formula  symmetry  functional  result
Cu2ZrO5  I4/mcm, no. 140  ML-r²SCAN  volume 11.8 Å³/atom
CuTcF6  P-1  ML-r²SCAN  elastic constant (C33) 89 GPa
Sc4Ti4WRu6Co  Fm-3m, no. 225  ML-GGA-PBEsol  net moment 0.000 μB/atom
NaBaHgSb  F-43m, no. 216  ML-r²SCAN+rVV10  predicted least direct gap 1.09 eV